Machine-learning estimates, not calculations

With estimated r2SCAN+rVV10, we obtain for rhombohedral GeSb2Te4(0001) grown on rock-salt MgO(100) a work per unit area to separate the interface into two free surfaces of 0.3 J m⁻².
With estimated r2SCAN+rVV10, we obtain for P-6m2 NbN(10-12) on Pm-3m YZn(110) a work per unit area to separate the interface into two free surfaces of 3.7 J m⁻².
With estimated r2SCAN+rVV10, we obtain for cubic ZnS(100) grown on orthorhombic Sr2Sn(001) a work per unit area to separate the interface into two free surfaces of 1.3 J m⁻².
Calculations on A15 Nb3Te(110) grown on antifluorite Rh2P(110) with estimated r2SCAN+rVV10 yield a work per unit area to separate the interface into two free surfaces of 4.5 J m⁻².
Calculations on Pnma PbBi2S4(001) on Cmc21 Sr2Nb2O7(010) with estimated r2SCAN+rVV10 yield a work per unit area to separate the interface into two free surfaces of 0.3 J m⁻².
With estimated r2SCAN+rVV10, we obtain for tetragonal Mo5Si3(110) grown on hexagonal CdS(11-20) (remark: this method failed a lab check: work of separation) a work per unit area to separate the interface into two free surfaces of 2 J m⁻².
With estimated r2SCAN+rVV10, we obtain for bcc W(110) grown on hexagonal MoN(10-10) a work per unit area to separate the interface into two free surfaces of 4.8 J m⁻².
With estimated r2SCAN+rVV10, we obtain for orthorhombic FeAl6(001) grown on B2 VTc(111) a work per unit area to separate the interface into two free surfaces of 4.7 J m⁻².
Calculations on Fm-3m Cu(100) on Pm-3m CsBr(110) with estimated r2SCAN+rVV10 (remark: this method failed a lab check: work of separation) yield a work per unit area to separate the interface into two free surfaces of 0.5 J m⁻².
With estimated r2SCAN+rVV10, we obtain for Pm-3m CuAu3(100) on P63/mmc Ru2B3(10-12) a work per unit area to separate the interface into two free surfaces of 3.6 J m⁻².
Calculations on tetragonal Ta2Ni(110) grown on hexagonal Sr(0001) with estimated r2SCAN+rVV10 yield a work per unit area to separate the interface into two free surfaces of 2.3 J m⁻².
Calculations on P213 RhSi(110) on Cmcm YSi(111) with estimated r2SCAN+rVV10 yield a work per unit area to separate the interface into two free surfaces of 2.6 J m⁻².
With estimated r2SCAN+rVV10, we obtain for Cmc21 Cs2Se3(010) on I-4 ZnIn2Se4(100) a work per unit area to separate the interface into two free surfaces of 0.2 J m⁻².
With estimated r2SCAN+rVV10, we obtain for orthorhombic Cr3C2(001) grown on cubic AlAs(110) (remark: this method failed a lab check: work of separation) a work per unit area to separate the interface into two free surfaces of 2.9 J m⁻².
With estimated r2SCAN+rVV10, we obtain for trigonal Ti6O(10-10) grown on tetragonal BaS3(001) (remark: this method failed a lab check: work of separation) a work per unit area to separate the interface into two free surfaces of 4.4 J m⁻².
Calculations on monoclinic CuAl(001) grown on cubic ZnFe2O4(100) with estimated r2SCAN+rVV10 (remark: this method failed a lab check: work of separation) yield a work per unit area to separate the interface into two free surfaces of 2.5 J m⁻².
Calculations on rhombohedral NaHoS2(10-14) grown on perovskite YScO3(001) with estimated r2SCAN+rVV10 yield a work per unit area to separate the interface into two free surfaces of 1.1 J m⁻².
Calculations on orthorhombic GeSe(001) grown on orthorhombic K2PtS2(011) with estimated r2SCAN+rVV10 yield a work per unit area to separate the interface into two free surfaces of 0.3 J m⁻².
With estimated r2SCAN+rVV10, we obtain for cubic LuRh2(111) grown on CsCl-type NdCd(111) a work per unit area to separate the interface into two free surfaces of 4 J m⁻².
With estimated r2SCAN+rVV10, we obtain for tetragonal CuInS2(101) grown on monoclinic LaVO4(011) a work per unit area to separate the interface into two free surfaces of 0.6 J m⁻².
Calculations on Im-3m Li(100) on I4/mmm Mn2Au(110) with estimated r2SCAN+rVV10 yield a work per unit area to separate the interface into two free surfaces of 1.8 J m⁻².
With estimated r2SCAN+rVV10, we obtain for P4/mbm Mo3B2(201) on F-43m NiMnSb(110) a work per unit area to separate the interface into two free surfaces of 3.4 J m⁻².
Calculations on hexagonal Be(10-11) grown on tetragonal CuGaSe2(110) with estimated r2SCAN+rVV10 (remark: this method failed a lab check: work of separation) yield a work per unit area to separate the interface into two free surfaces of 1.1 J m⁻².
With estimated r2SCAN+rVV10, we obtain for P4/nmm LaSF(101) on Fd-3m Si(100) a work per unit area to separate the interface into two free surfaces of 1.5 J m⁻².